At the ML-r2SCAN+rVV10 with HSE06 band edges level, Ti(0001)/Pb-terminated PbTiO$_{3}$(100) shows an electron barrier of 0.53 eV.
At the ML-DFT-r2SCAN level, SrNi5B2 (P1) shows an estimated band gap of 0.00 eV.
According to ML-r2SCAN+rVV10, Br$_{6}$MgTc (P$\bar{3}$1m, trigonal) has a bulk modulus of 16.7 GPa.
According to ML-G0W0 with spin-orbit coupling, Al$_{2}$B$_{28}$Ca (P1, triclinic) has an estimated band gap of 1.46 eV.
At the ML-DFT-PBEsol level, AlSe$_{3}$Y$_{4}$ (P$\bar{3}$m1, trigonal) shows a phonon-limited resistivity at 300 K of 48 μΩ cm.
According to ML-DFT-r2SCAN, Br$_{2}$Hf$_{6}$Os (P$\bar{1}$, triclinic) has an estimated band gap of 0.00 eV.
According to ML-r2SCAN+rVV10, Li2ScCd4BiSe8 (P3m1) has a shear modulus of 15.2 GPa.
At the ML-DFT-HSE06 level, La2AlZn2GaGe4 (R3m) shows an estimated band gap of 0.00 eV.
According to ML-DFT-r2SCAN, Pb$_{2}$Pt$_{3}$Te$_{2}$ (Pmmn, orthorhombic) has a shear modulus of 17.7 GPa.
According to ML-DFT-r2SCAN, the CsNO$_{3}$ (01$\bar{1}$8) surface (R3m, rhombohedral) has a surface energy of 0.14 J/m2.
At the ML-DFT-PBEsol level, Ca$_{2}$P$_{3}$Pt$_{7}$V (I$\bar{4}$m2, tetragonal) shows a phonon-limited resistivity at 300 K of 90 μΩ cm.
At the ML-r2SCAN+rVV10 level, CrGeC (P63/mmc) shows a bulk modulus of 162 GPa.
According to ML-DFT-r2SCAN, the a-SiO$_{2}$/a-HfO$_{2}$ interface with Al–Ta oxide interlayer (cation ratio 50:50) (remark: a learned potential made the glass; this method failed a lab check; the HfO2 is largely crystalline) has a threshold shift of 0.065 V.
At the ML-r2SCAN+U level, AgRu2V3O12 (P-1) shows a formation energy of -1.75 eV/atom.
At the ML-r2SCAN+rVV10 level, the (0001) surface of Ba8Pt3As (R-3m) shows a surface energy of 0.28 J/m2.
At the ML-DFT-r2SCAN level, Bi$_{6}$MgO$_{20}$P$_{4}$ (P$\bar{1}$, triclinic) shows an electronic permittivity of 4.24.
According to ML-r2SCAN with HSE06's shift, glassy Zr$_{0.55}$Si$_{0.36}$La$_{0.09}$O$_{1.955}$ (remark: a learned potential made the glass; this method failed a lab check) has an estimated Tauc gap of 5.46 eV.
According to ML-DFT-r2SCAN, BeGaNi$_{2}$ (P4/mmm, tetragonal) (remark: without LO-TO splitting) has a highest zone-center phonon frequency of 476 cm-1.
At the ML-DFT-r2SCAN level, the Cu host with P solute at T = 650 K shows a free energy of segregation to grain boundaries of -0.85 eV.
At the ML-DFT-r2SCAN level, a neutral O vacancy in CaCd7Be8O16 (I-4) (O-rich) shows a formation energy of 4.17 eV.
At the ML-r2SCAN+rVV10 level, AuI$_{6}$InRb$_{2}$ (P1, triclinic) (temperature: 300) shows a mean lattice thermal conductivity with one isotope of each element at 300 K by the Boltzmann equation in r2SCAN of 0.240 W/(m K).
At the ML-DFT-r2SCAN level, Mo$_{3}$Ta$_{6}$Tc$_{3}$Ti$_{2}$ (Pmn2$_{1}$, orthorhombic) shows an estimated band gap of 0.00 eV.
According to ML-r2SCAN+rVV10, glassy ZnCaO$_{x}$N$_{y}$ (Zn:Ca = 78:22, O:N = 31:69) (remark: a learned potential made the glass) has a formation energy of -0.85 eV/atom.
At the ML-DFT-HSE06 level, AgCr$_{2}$O$_{8}$Tl (P1, triclinic) shows an electronic permittivity of 4.70.
At the ML-DFT-HSE06 level, amorphous Sb14Ge12Si10S64 (remark: a learned potential made the glass) shows an estimated gap without tail states of 2.97 eV.
According to ML-HSE06+SOC, the Hg$_{0.0625}$Cd$_{0.8125}$Mg$_{0.125}$S$_{0.125}$Se$_{0.875}$/Zn$_{0.625}$Cd$_{0.375}$Se$_{0.375}$Te$_{0.625}$ heterojunction, strained to GaSb (001) (remark: this method failed a lab check) has a hole barrier from the first layer into the second of -0.66 eV.
At the ML-r2SCAN with HSE06 band edges level, a substitutional Al atom ($\mathrm{Al_{Ge}}$) in Ge (Fd$\bar{3}$m, cubic) (in the growth that favours it most) (remark: further charges may be stable) shows a formation energy with Fermi level in mid gap of 0.15 eV.
At the ML-DFT-r2SCAN level, F$_{6}$KLaSr (P$\bar{6}$, hexagonal) shows a hole mass of 9.2 m_e.
At the ML-r2SCAN+rVV10 level, Mg4Po3Se (P-4m2) (at 300 K) shows an isotopically pure lattice thermal conductivity of 5.2 W/(m K).
According to ML-HSE06+SOC, the InP$_{0.625}$Sb$_{0.375}$/AlSb heterojunction, strained to AlAs$_{0.125}$Sb$_{0.875}$ (001) (remark: this method failed a lab check) has a hole barrier from the first layer into the second of 0.00 eV.
According to ML-r2SCAN+rVV10, the TiRe(100)/SrZrN$_{2}$(10$\bar{1}$4) interface (remark: this method failed a lab check) has a work of separation of 2.84 J/m².
At the ML-r2SCAN and r2SCAN+rVV10 level, Al$_{2}$Te$_{5}$ (I4/m, tetragonal) shows a static dielectric constant of 20.4.